Estimated by a model fitted to DFT

| compound | theory | remark | result |
|---|---|---|---|
| A15 Nb$_{3}$Au(111) on a cubic cesium tellurium bromide (111) substrate | estimated r2SCAN+rVV10 | this method failed a lab check: work of separation | work of separation (WoS) 1.56 J/m2 |
| film of beryllium(0001) on BaO-terminated cubic perovskite-type barium stannate (001) | estimated r2SCAN+rVV10 | this method failed a lab check: a work of adhesion's change between two substrates | interfacial cleavage energy 0.78 J/m2 |